Surrogate-model predictions

[ML-estimated r2SCAN+rVV10] monoclinic Nb6C5(110) with a monoclinic NbAs2(10-1) overlayer: work per unit area to separate the interface into two free surfaces = 2.65 J m⁻²
[ML-estimated r2SCAN+rVV10] orthorhombic Al2TiO5(010) with a tetragonal Hf3Te2(001) overlayer (remark: this method failed a lab check: work of separation): work per unit area to separate the interface into two free surfaces = 0.41 J m⁻²